Estimated by a model fitted to DFT

ML-predicted r²SCAN+rVV10 gives a film of tetragonal Ti₅Te₄(100) on cubic ScAl₃(111) a work of separation W_sep of 0.81 J m⁻².
ML-predicted r²SCAN+rVV10 gives Al(111)/bismite-type Bi₂O₃(010) (remark: this method failed a lab check: a work of adhesion's change between two substrates) a work of separation W_sep of 0.97 J m⁻².
ML-predicted r²SCAN+rVV10 predicts that a film of cubic YAg(111) on cubic C(100) (remark: this method failed a lab check: work of separation) has a work of separation W_sep of 3.16 J m⁻².
ML-predicted r²SCAN+rVV10 predicts that a film of cubic BeS(110) on monoclinic InTaO₄(010) has a work of separation W_sep of 0.82 J m⁻².
ML-predicted r²SCAN+rVV10 predicts that a film of hexagonal Ta₃AlC₂(0001) on orthorhombic YGe(001) has a work of separation W_sep of 2.97 J m⁻².
ML-predicted r²SCAN+rVV10 gives a film of monoclinic InTaO₄(110) on cubic BaTe(100) a work of separation W_sep of 0.95 J m⁻².
ML-predicted r²SCAN+rVV10 predicts that a film of hexagonal NbGe₂(101̄1) on tetragonal TaO₂(100) has a work of separation W_sep of 1.86 J m⁻².
ML-predicted r²SCAN+rVV10 gives a film of tetragonal Fe₂B(001) on hexagonal ThNi₂(0001) a work of separation W_sep of 5.35 J m⁻².
ML-predicted r²SCAN+rVV10 gives a film of W(110) (Im3̄m) on orthorhombic BaH₂(001) (remark: this method failed a lab check: work of separation) a work of separation W_sep of 1.74 J m⁻².
ML-predicted r²SCAN+rVV10 predicts that Fm-3m LuS(100) on I41/a SrWO4(001) (remark: this method failed a lab check: work of separation) has a work of separation W_sep of 1.38 J m⁻².
ML-predicted r²SCAN+rVV10 gives a film of tetragonal Sr₂Nb₅O₉(001) on orthorhombic Rb₂P₃(111) (remark: this method failed a lab check: work of separation) a work of separation W_sep of 0.63 J m⁻².
ML-predicted r²SCAN+rVV10 gives Fd-3m LuIr2(111) on Fm-3m CdF2(111) (remark: this method failed a lab check: work of separation) a work of separation W_sep of 1.9 J m⁻².
ML-predicted r²SCAN+rVV10 gives Fm-3m PbSe(100) on R-3m RbNdSe2(0001) a work of separation W_sep of 0.24 J m⁻².
ML-predicted r²SCAN+rVV10 predicts that a film of monoclinic CuAl(001) on cubic Rb₂O(110) (remark: this method failed a lab check: work of separation) has a work of separation W_sep of 1.33 J m⁻².
ML-predicted r²SCAN+rVV10 gives P63/mmc PtSn(10-10) on F-43m CuBr(100) (remark: this method failed a lab check: work of separation) a work of separation W_sep of 0.87 J m⁻².
ML-predicted r²SCAN+rVV10 gives a film of cubic SrMg(111) on orthorhombic MoP₂(010) a work of separation W_sep of 1.98 J m⁻².
ML-predicted r²SCAN+rVV10 gives a film of tetragonal W₅Si₃(101) on orthorhombic MgTi₂O₅(001) (remark: this method failed a lab check: work of separation) a work of separation W_sep of 1.97 J m⁻².
ML-predicted r²SCAN+rVV10 predicts that Pm-3m ZrRh3(100) on P63/mmc La(0001) has a work of separation W_sep of 4.08 J m⁻².
ML-predicted r²SCAN+rVV10 predicts that Ce(001)/molybdenum disilicide-type WSi₂(110) (remark: this method has passed no lab check, and failed one on pairs that react) has a work of separation W_sep of 3.08 J m⁻².
ML-predicted r²SCAN+rVV10 predicts that a film of orthorhombic BiInO₃(100) on monoclinic Ca₃WO₆(101̄) has a work of separation W_sep of 2.09 J m⁻².
ML-predicted r²SCAN+rVV10 gives Ta(110)/SiO₂(101) (α-cristobalite type) (remark: this method failed a lab check: a work of adhesion's change between two substrates) a work of separation W_sep of 0.88 J m⁻².
ML-predicted r²SCAN+rVV10 gives a film of cubic Ir(110) on tetragonal Na₂HgO₂(110) (remark: this method failed a lab check: work of separation) a work of separation W_sep of 2.1 J m⁻².
ML-predicted r²SCAN+rVV10 gives I41/amd YSi2(101) on Pnma SrCaSi(101) (remark: this method failed a lab check: work of separation) a work of separation W_sep of 1.44 J m⁻².
ML-predicted r²SCAN+rVV10 gives a film of hexagonal Mg(0001) on hexagonal ZrB₂(101̄1) a work of separation W_sep of 2.1 J m⁻².
ML-predicted r²SCAN+rVV10 predicts that a film of orthorhombic YF₃(010) on cubic MgSe₂(110) has a work of separation W_sep of 0.65 J m⁻².
ML-predicted r²SCAN+rVV10 gives P63/mmc Be(10-11) on I4/mmm VNi3(101) a work of separation W_sep of 5.15 J m⁻².
ML-predicted r²SCAN+rVV10 predicts that a film of cubic Li(100) on monoclinic HfZrO₄(001) [ferroelectric hafnia (100)] (remark: this method failed a lab check: work of separation) has a work of separation W_sep of 1.73 J m⁻².
ML-predicted r²SCAN+rVV10 predicts that Fm-3m ZrO2(110) on P2/c YTaO4(001) has a work of separation W_sep of 1.74 J m⁻².
ML-predicted r²SCAN+rVV10 gives a film of tetragonal TiAl₃(112) on cubic VN(100) a work of separation W_sep of 1.98 J m⁻².
ML-predicted r²SCAN+rVV10 gives Bi(0001)/lithium metasilicate-type Li₂SiO₃(100) (remark: this method failed a lab check: a work of adhesion's change between two substrates) a work of separation W_sep of 0.21 J m⁻².
ML-predicted r²SCAN+rVV10 gives a film of tetragonal Ta₃B₂(100) on orthorhombic Na₂PtO₂(010) (remark: this method failed a lab check: work of separation) a work of separation W_sep of 2 J m⁻².
ML-predicted r²SCAN+rVV10 predicts that Im-3m Nb(110) on Fd-3m LuRh2(110) has a work of separation W_sep of 4.52 J m⁻².